These calculated values have been blurred a little, so none is exact

[approximate HSE06] baddeleyite-type HfO2, S on O's site next to interstitial Li (remark: some electrons of S_O–Li_i(-1) may be the host's own; some electrons of Li_i(-1) may be the host's own; a level of S_O–Li_i may be missing): pair binding energy (S_O(0) + Li_i(-1) → S_O–Li_i(-1)) = 0.62 eV
[approximate HSE06] β-Ga2O3, Ge on Ga's site next to Hf on Ga's site: complex binding energy with E_F at mid-gap = 0.14 eV
[approximate HSE06] 4H-SiC (space group P63mc), nearest-neighbor pair of a C_i interstitial and S replacing a C atom (remark: S_C–C_i(-1) has rearranged away from the named sites): binding energy (positive if they attract) (S_C(0) + C_i(-1) → S_C–C_i(-1)) = 2.3 eV
[approximate HSE06] alpha-GaN, Cd_Ga-In_Ga pair: binding energy (positive if they attract) (Cd_Ga(+1) + In_Ga(0) → Cd_Ga–In_Ga(+1)) = 0.36 eV
[approximate HSE06] monoclinic ZrO2, vacancy of O next to a vacancy of Zr (remark: the host may rearrange around v_O–v_Zr(0); the host may rearrange around v_Zr(0); v_Zr can rearrange into a lower defect): binding energy with pair and constituents neutral = 6.47 eV
[approximate HSE06] HfZrO4 (space group Pc), Mg on the Hf site paired with a Sr_Hf substitution, an ordered alloy: binding energy (positive if they attract) (Mg_Hf(-2) + Sr_Hf(-2) → Mg_Hf–Sr_Hf(-4)) = -0.65 eV
[approximate HSE06] bulk 2H-WS2, Mo occupying one W site immediately neighbouring one H atom in an interstitial position: binding energy (positive if they attract) (Mo_W(0) + H_i(+1) → Mo_W–H_i(+1)) = 0.17 eV
[approximate HSE06] hexagonal La2O3, O vacancy beside Ge on the La site: complex binding energy, Ge_La(-3) + v_O(0) → Ge_La–v_O(-3) = 1.62 eV
[approximate HSE06] crystalline InGaZnO4, with Ga and Zn ordered in rows, complex of Ga on the Zn site and a Zn atom occupying a Ga site: binding energy of the complex formed via Ga_Zn(+1) + Zn_Ga(-1) → Ga_Zn–Zn_Ga(0) = 0.48 eV
[approximate HSE06] diamond cubic Si (space group Fd-3m), Sn on the Si sublattice paired with B occupying one Si site at nearest-neighbour distance: binding energy at E_F = the valence band's top = 0.46 eV
[approximate HSE06] wurtzite AlN, vacancy on the N site beside a C atom occupying a N site: association energy for C_N(0) + v_N(+3) → C_N–v_N(+3) = 0.72 eV
[approximate HSE06] wurtzite ZnO (space group P63mc), aluminum atom occupying a zinc site paired with sodium substituting for zinc (remark: a level of Na_Zn may be missing): pair binding energy at total charge 0 = 1.32 eV
[approximate HSE06] hafnon, HfSiO4, P replacing a Si atom next to a Si_Hf substitution: equilibrium binding energy at mid-gap = 0.52 eV